Rough figures, taken from calculations and perturbed at random

monoclinic HfO2 (P21/c), In on Hf's site next to a vacancy of O by approximate HSE06 → association energy (energy cost of separating the pair) for (In_Hf–V_O)^{2-} formed from In_Hf^{-} + V_O^{-} 1.69 eV
monoclinic zirconium oxide (P2_1/c), V_O-Cl_O associate by approximate HSE06 (remark: Cl_O–v_O(+5) may not be converged; the host may rearrange around Cl_O(+3)) → association energy (energy cost of separating the pair) for (Cl_O–V_O)^{5+} formed from Cl_O^{3+} + V_O^{2+} -0.2 eV
4H-carborundum, substitutional vanadium on the silicon site complexed with substitutional boron on the carbon site by approximate HSE06 → association energy (energy cost of separating the pair) for n-type limit, EF = Ec -0.57 eV